formula & method & remark & threshold shift [V] \\
\hline
SiO₂/HfO₂ (amorphous, oxide dipole layer with Tl/Yb = 50/50) & ML-r²SCAN & a learned potential made the glass; this method failed a lab check; the HfO2 is largely crystalline & -0.76 \\